Approximate values: calculated results with some random noise added.

Evaluating the binding energy (positive if they attract) (between neutral defects) for Si at the B position adjacent to a B vacancy defect (SiB–VB) in cubic BAs (F-43m) with approximate HSE06 gives 1.7 eV.
For Ge at the Si position adjacent to a Si vacancy defect (GeSi–VSi) in beta-Si₃N₄ (remark: Ge_Si–v_Si can rearrange into a lower defect; v_Si can rearrange into a lower defect), the binding energy (positive if they attract) (between neutral defects) at the approximate HSE06 level of theory is 0.38 eV.
Entry for As at the Si position adjacent to P at the Si position (AsSi–PSi) in zinc-blende Si₀.₅Ge₀.₅ (ordered alloy phase) (remark: As_Si–P_Si(+1) can rearrange into a lower defect; As_Si–P_Si can rearrange into a lower defect; P_Si(+1) can rearrange into a lower defect): approximate HSE06 binding energy (positive if they attract) (between neutral defects) = about -0.1 eV.
In the approximate HSE06 description of C at the O position adjacent to F at the O position (CO–FO) in ordered Hf₀.₅Zr₀.₅O₂ (Pc, ordered alloy phase), the binding energy (positive if they attract) (between neutral defects) is about 2.07 eV.
Property: binding energy (positive if they attract) (between neutral defects); system: Cl at the O position adjacent to F at the O position (ClO–FO) in baddeleyite (ZrO₂); approximate HSE06 value: 0.36 eV.
For Al on a lattice site adjacent to H at an interstitial site (Al_{C}–Hᵢ) in C (Fd-3m), the approximate HSE06 binding energy (positive if they attract) (between neutral defects) is 3.26 eV.
If approximate HSE06 is used for P at the Se position adjacent to Re at the W position (PSe–ReW) in 2H-WSe₂ (remark: the donor level of Re_W is probably too deep), the resulting binding energy (positive if they attract) (between neutral defects) is about 1.4 eV.
Estimated binding energy (positive if they attract) (between neutral defects) for Mg at the Ga position adjacent to H at an interstitial site (Mg_{Ga}–Hᵢ) in GaN (approximate HSE06): 4.0 eV.
Next is Mg at the Hf position adjacent to an O vacancy defect (MgHf–VO) in HfO₂ (Pca2₁) (remark: the host may rearrange around Mg_Hf(0)), where approximate HSE06 puts the binding energy (positive if they attract) (between neutral defects) at 7.02 eV.
As for Be on In's site next to a vacancy of In in zinc-blende InP (F-43m) (remark: Be_In–v_In(0) can rearrange into a lower defect; the host may rearrange around Be_In–v_In(0); Be_In–v_In can rearrange into a lower defect; v_In(0) can rearrange into a lower defect; the host may rearrange around v_In(0); v_In can rearrange into a lower defect), the binding energy (positive if they attract) (between neutral defects) with approximate HSE06 comes out at about 1.77 eV.
According to approximate HSE06, the binding energy (positive if they attract) (between neutral defects) for Sc at the Hf position adjacent to W at the Hf position (ScHf–WHf) in m-HfO₂ equals about 3.68 eV.
For Ge on Y's site next to a vacancy of O in cubic Y2O3 (Ia-3), we find the approximate HSE06 binding energy (positive if they attract) (between neutral defects) to be about 2.2 eV.
Using approximate HSE06, we find that the binding energy (positive if they attract) (between neutral defects) for B at the Si position adjacent to C at the N position (BSi–CN) in β-Si₃N₄ is about 1.15 eV.
Approximate HSE06 | C on a lattice site adjacent to Co at an interstitial site (C_{Si}–Coᵢ) in Si | binding energy (positive if they attract) (between neutral defects) | about 0.25 eV
Approximate HSE06 puts the binding energy (positive if they attract) (between neutral defects) for C at the B position adjacent to C at the N position (CB–CN) in cubic BN at 6.67 eV.
Estimated binding energy (positive if they attract) (between neutral defects) for Al at the Zr position adjacent to C at the O position (AlZr–CO) in ordered Hf₀.₅Zr₀.₅O₂ (Pc, ordered alloy phase) (approximate HSE06): about 4.00 eV.
For reference, the approximate HSE06 binding energy (positive if they attract) (between neutral defects) for N at the P position adjacent to a Ga vacancy defect (NP–VGa) in GaP (remark: N_P–v_Ga can rearrange into a lower defect; v_Ga can rearrange into a lower defect) is 0.42 eV.
The approximate HSE06 prediction for the binding energy (positive if they attract) (between neutral defects) of Na on Ca's site next to O on F's site in CaF2 (Fm-3m) (remark: the host may rearrange around Na_Ca–O_F(0)) is 1.91 eV.
